formula	symmetry	system	method	remark	result
ScTiB4 (scandium titanium boride)	Pmmm, No. 47	(001) slab	ML-BEEF-vdW, on RPBE's structures	-	adsorption energy of CO by BEEF-vdW -3.0 eV
Sc4IrBi2	I4/mcm	(112) surface	ML-r²SCAN	-	work function 3.4 eV
junction between gallium arsenide and AlAs0.1875Sb0.8125 on a (001) In0.375Al0.625As substrate	-	-	ML-HSE06 with spin–orbit coupling	this method failed a lab check	electron barrier from the first layer into the second 0.5 eV
ScNi2 in contact with c-BN (110)	-	-	ML-r2SCAN with HSE06 band edges	this method failed a lab check	electron barrier 2.9 eV
Ta5Nb2Ru6 intermetallic	Cc, No. 9	-	ML-r²SCAN	-	plasma frequency 2.9 eV
RbGaS4 (rubidium gallium sulfide)	P4/nbm, No. 125	(111) slab	ML-r2SCAN+rVV10	-	surface energy 0.4 J/m2
junction between GaAs0.625P0.1875Sb0.1875 and germanium on a (001) Si0.5Ge0.5 substrate	-	-	ML-HSE06 with spin–orbit coupling	this method failed a lab check	electron barrier from the first layer into the second 0.0 eV
Al4SnSe7 (aluminum tin selenide)	Pc, No. 7	Au-for-Sn substitution	ML-DD-RSH-CAM	further charges may be stable	transition level above valence band (0/-1) 1.2 eV